Output of a DFT surrogate for real and hypothetical materials (not simulated directly)

With ML-r²SCAN on a learned potential's paths, we obtain for O migration by the vacancy mechanism in LaScO3 (space group Pnma) (charge: -2, path: the easiest) a migration barrier Em of 0.52 eV. Calculations on F migration by the interstitial mechanism in RaAtF (space group P4/nmm) (charge: -1, path: the easiest) with ML-r²SCAN on a learned potential's paths yield a migration barrier Em of 0.15 eV. Calculations on Te migration by the vacancy mechanism in La10Si8Te3 (space group P6/mmm) (path: the easiest) with ML-r²SCAN on a learned potential's paths yield a migration barrier Em of 2.13 eV. With ML-r²SCAN on a learned potential's paths, we obtain for Rh migration by the vacancy mechanism in Cr2Rh6Cu (space group Fmmm) (path: the easiest) a migration barrier Em of 1.53 eV. With ML-r²SCAN on a learned potential's paths, we obtain for S diffusion via vacancies in BS (space group No. 10) (ion charge: -2, path: the easiest) a migration barrier Em of 1.74 eV. Calculations on O diffusion via vacancies in scandium tantalum oxide ScTaO4 (space group No. 12) (ion charge: -2, path: the easiest) with ML-HSE06 on a learned potential's paths yield a migration barrier Em of 0.74 eV. With ML-HSE06 on a learned potential's paths, we obtain for Zn diffusion via vacancies in Bi2Zn3Sr3BaSe10 (space group No. 215) (ion charge: 2, path: the easiest) a migration barrier Em of 1.07 eV. With ML-HSE06 on a learned potential's paths, we obtain for Lu diffusing interstitially in lutetium nitride LuN (space group No. 225) (ion charge: 3, path: the easiest) a migration barrier Em of 1.32 eV. With ML-r²SCAN on a learned potential's paths, we obtain for Al diffusion via vacancies in Al4Cu3Ni8 intermetallic (space group No. 123) (path: the easiest) a migration barrier Em of 1.36 eV. Calculations on B migration by the vacancy mechanism in Cu3B7O13I (space group F-43c) (charge: 2, path: the easiest) with ML-HSE06 on a learned potential's paths yield a migration barrier Em of 2.14 eV. Calculations on N diffusion via vacancies in manganese platinum nitride Mn2PtN (space group No. 194) (path: the easiest) with ML-r²SCAN on a learned potential's paths yield a migration barrier Em of 2.05 eV. Calculations on O diffusion via vacancies in yttrium lutetium oxide YLuO3 (space group No. 73) (ion charge: -2, path: the easiest) with ML-HSE06 on a learned potential's paths yield a migration barrier Em of 0.98 eV. Calculations on S diffusion via vacancies in rhodium aluminum sulfide Rh3Al2S (space group No. 139) (path: the easiest) with ML-r²SCAN on a learned potential's paths yield a migration barrier Em of 1.95 eV. Calculations on Zn diffusing interstitially in Zn2GeZrN4 (space group No. 82) (ion charge: 2, path: the easiest) with ML-HSE06 on a learned potential's paths yield a migration barrier Em of 0.59 eV. With ML-r²SCAN+rVV10 on a learned potential's paths, we obtain for Mn diffusing interstitially in manganese cadmium telluride MnCdTe2 (space group No. 160) (ion charge: 2, path: the easiest) a migration barrier Em of 0.70 eV. Calculations on Si diffusion via vacancies in lanthanum silicide La5Si6 (space group No. 65) (path: the easiest) with ML-r²SCAN on a learned potential's paths yield a migration barrier Em of 1.07 eV.